Approximate values: calculated results with some random noise added.

As for a Ga–Ga defect pair (Ga<sub>Si</sub>–Ga<sub>Si</sub>) in Si-I, the energy of the lowest-lying structure found with net charge -2 and pair distance 3.85 Å, referenced to the closest pair with approximate r2SCAN comes out at about -0.31 eV.
Density functional theory with approximate r²SCAN+rVV10 puts the W<sub>sep</sub> for BaTiF<sub>6</sub>(10-10) on hexagonal CdSe(11-20) at 0.1 J m⁻².
Question: For a S–Ge defect pair (S<sub>N</sub>–Ge<sub>Al</sub>) in wurtzite AlN, what is the energy of the lowest-lying structure found with net charge +2 and pair distance 4.37 Å, referenced to the closest pair in approximate r2SCAN? Answer: -0.17 eV.
For a film of ZnSnP<sub>2</sub>(101) on RuAs<sub>2</sub>(001), the approximate r²SCAN+rVV10 with HSE06 band edges conduction band discontinuity ΔE<sub>c</sub> (positive if higher in ZnSnP<sub>2</sub>) is 0.22 eV.
What does approximate r2SCAN give for the grain boundary segregation energy per defect of the W Σ5(310) GB with a vacancy at its small-volume site? -3.37 eV.
For a system consisting of a Hf–F defect pair (Hf<sub>Al</sub>–F<sub>O</sub>) in α-Al<sub>2</sub>O<sub>3</sub> (R-3c, no. 167), the approximate HSE06 (+2/+1) charge transition level above the VBM is 5.89 eV.
In the case of a Li–Mg defect pair (Li<sub>i</sub>–Mg<sub>Hf</sub>) in monoclinic HfO<sub>2</sub>, the complex binding energy for Mg<sub>Hf</sub><sup>-2</sup> + Li<sub>i</sub><sup>+1</sup> ⇌ (Mg<sub>Hf</sub>-Li<sub>i</sub>)<sup>-1</sup> (positive if bound) from approximate HSE06 is about 1.53 eV.
Approximate HSE06 predicts the complex binding energy for neutral defects (positive if bound) for a H–Cu defect pair (H<sub>i</sub>–Cu<sub>Ga</sub>) in cubic GaAs to be about 1.87 eV.
The predicted (+2/0) charge transition level above the VBM for a vacancy–In defect pair (V<sub>O</sub>–In<sub>Ga</sub>) in monoclinic Ga<sub>2</sub>O<sub>3</sub>, using approximate HSE06, is 2.42 eV.
The value we adopt for the approximate HSE06 energy of the substitutional solute in the first atomic layer on the Si side, relative to the primary interface site of the Si<sub>0.5</sub>Ge<sub>0.5</sub>/Si(111) heterojunction with Pb on an interfacial Ge or Si site (areal density 1.95 × 10¹⁴ cm⁻²) (remark: the alloy is an ordered stand-in) is 0.0 eV.
Entry for an interfacial Pb_Ge or Pb_Si defect in the Ge/Si(111) heterostructure (areal density 1.95 × 10¹⁴ cm⁻²): approximate HSE06 change in band offsets (germanium relative to silicon) = -0.01 eV.
The approximate r2SCAN data give the complex binding energy for C<sub>Al</sub><sup>+1</sup> + V<sub>O</sub><sup>+2</sup> ⇌ (C<sub>Al</sub>-V<sub>O</sub>)<sup>+3</sup> (positive if bound) for a vacancy–C defect pair (V<sub>O</sub>–C<sub>Al</sub>) in alpha-Al<sub>2</sub>O<sub>3</sub> (R-3c, no. 167) (remark: C_Al–v_O(+3) may not be converged; C_Al–v_O can rearrange into a lower defect) as 0.3 eV.
We consider R-3m Bi2Te3(0001) on F-43m GaP(111)B, for which the approximate r²SCAN+rVV10 with HSE06 band edges valence band discontinuity ΔE<sub>v</sub> (positive if higher in Bi<sub>2</sub>Te<sub>3</sub>) is about -0.64 eV.
With the approximate HSE06 functional, the complex binding energy for neutral defects (positive if bound) for a vacancy–Nb defect pair (V<sub>Ti</sub>–Nb<sub>Ti</sub>) in anatase TiO<sub>2</sub> (remark: the host may rearrange around Nb_Ti–v_Ti(0); the host may rearrange around v_Ti(0)) works out to 1.8 eV.
The metastable (+1/0) charge transition level above the VBM obtained with approximate HSE06 for a Ge–Al defect pair (Ge<sub>Y</sub>–Al<sub>Y</sub>) in cubic Y<sub>2</sub>O<sub>3</sub> is 5.1 eV.
The entry for 1L h-BN supported on Au(110) records the approximate r²SCAN+rVV10 unrelaxed work of adhesion as about 1.08 J m⁻².
